ML-DFT (r2SCAN) predicts that amorphous HfLuSiO<sub>x</sub>N<sub>y</sub> (Hf:Lu:Si = 90:6:4, O:N = 68:32) (remark: a learned potential made the glass) has a DC dielectric constant of 22.1.